Estimates for ideal, clean interfaces

[ML-predicted r²SCAN+rVV10] ZnAl2S4(111) (Fd-3m)/RbHoSe2(0001) (R-3m) interface: work per unit area to separate the interface into two free surfaces = 0.82 J m⁻²
[ML-predicted r²SCAN+rVV10] Y5Si3(0001) (P6_3/mcm)/La2O2Se(0001) (P-3m1) interface (remark: this method failed a lab check: work of separation): work per unit area to separate the interface into two free surfaces = 1.36 J m⁻²
[ML-predicted r²SCAN+rVV10] Ag(111) (Fm-3m)/NiSi(111) (Pnma) interface: work per unit area to separate the interface into two free surfaces = 2.34 J m⁻²
[ML-predicted r²SCAN+rVV10] LaNi2(100) (Fd-3m)/MoP(0001) (P-6m2) interface: work per unit area to separate the interface into two free surfaces = 3.46 J m⁻²
[ML-predicted r²SCAN+rVV10] PdTe2(0001) (P-3m1)/CoSi(111) (P2_13) interface: work per unit area to separate the interface into two free surfaces = 1.94 J m⁻²
[ML-predicted r²SCAN+rVV10] Nb(100) (Im-3m)/FeBO3(10-14) (R-3c) interface (remark: this method failed a lab check: work of separation): work per unit area to separate the interface into two free surfaces = 2.53 J m⁻²
[ML-predicted r²SCAN+rVV10] Pnma SrHfO3(001) on R-3 CaSnO3(10-14): work per unit area to separate the interface into two free surfaces = 2.11 J m⁻²
[ML-predicted r²SCAN+rVV10] YPt2(110) (Fd-3m)/TiB2(0001) (P6/mmm) interface: work per unit area to separate the interface into two free surfaces = 4.98 J m⁻²
[ML-predicted r²SCAN+rVV10] Ir(111) bonded to Mo-ended Mo2B(001) (CuAl2 structure) (remark: this method has passed no lab check, and failed one on pairs that react): reversible work per unit area to separate the interface into two free surfaces = 5.82 J m⁻²
[ML-predicted r²SCAN+rVV10] VIr3(100) (Pm-3m)/CoSn(0001) (P6/mmm) interface: work per unit area to separate the interface into two free surfaces = 5.35 J m⁻²
[ML-predicted r²SCAN+rVV10] Ti(0001) bonded to LaB6(111) (calcium hexaboride structure) (remark: this method has passed no lab check, and failed one on pairs that react): reversible work per unit area to separate the interface into two free surfaces = 3.51 J m⁻²
[ML-predicted r²SCAN+rVV10] ZrNi3(0001) (P6_3/mmc)/Bi2Se3(0001) (R-3m) interface (remark: this method failed a lab check: work of separation): work per unit area to separate the interface into two free surfaces = 1.94 J m⁻²
[ML-predicted r²SCAN+rVV10] BiOI(001) (P4/nmm)/TmNiSb(100) (F-43m) interface: work per unit area to separate the interface into two free surfaces = 0.76 J m⁻²
[ML-predicted r²SCAN+rVV10] Zr(0001) on Na2O(110) (antifluorite structure) (remark: this method failed a lab check: a work of adhesion's change between two substrates): reversible work per unit area to separate the interface into two free surfaces = 1.86 J m⁻²
[ML-predicted r²SCAN+rVV10] Sn(101) (I4_1/amd)/Cs(110) (Im-3m) interface: work per unit area to separate the interface into two free surfaces = 0.79 J m⁻²
[ML-predicted r²SCAN+rVV10] MnIr(101) (P4/mmm)/La10Si8O3(10-10) (P6/mmm) interface: work per unit area to separate the interface into two free surfaces = 2.78 J m⁻²
[ML-predicted r²SCAN+rVV10] FePd(001) (P4/mmm)/Al2O3(100) (C2/m) interface (remark: this method failed a lab check: work of separation): work per unit area to separate the interface into two free surfaces = 1.27 J m⁻²
[ML-predicted r²SCAN+rVV10] Mo3Si(110) (Pm-3n)/HfO2(110) (Fm-3m) interface (remark: this method failed a lab check: work of separation): work per unit area to separate the interface into two free surfaces = 2.21 J m⁻²
[ML-predicted r²SCAN+rVV10] Ni3Se2(01-12) (R32)/PbSe(110) (Fm-3m) interface (remark: this method failed a lab check: work of separation): work per unit area to separate the interface into two free surfaces = 0.78 J m⁻²
[ML-predicted r²SCAN+rVV10] RuAl(110) bonded to NbN(110) (rock salt structure) (remark: this method has passed no lab check, and failed one on pairs that react): reversible work per unit area to separate the interface into two free surfaces = 3.83 J m⁻²
[ML-predicted r²SCAN+rVV10] VIr3(111) (Pm-3m)/ZrMo2(111) (Fd-3m) interface: work per unit area to separate the interface into two free surfaces = 5.93 J m⁻²
[ML-predicted r²SCAN+rVV10] Li(110) (Im-3m)/SrAg5(11-21) (P6/mmm) interface: work per unit area to separate the interface into two free surfaces = 1.47 J m⁻²
[ML-predicted r²SCAN+rVV10] ZrGe(001) (Pnma)/TiAl(110) (P4/mmm) interface: work per unit area to separate the interface into two free surfaces = 2.76 J m⁻²
[ML-predicted r²SCAN+rVV10] Ba(110) bonded to Mo2B(101) (CuAl2 structure) (remark: this method has passed no lab check, and failed one on pairs that react): reversible work per unit area to separate the interface into two free surfaces = 2.06 J m⁻²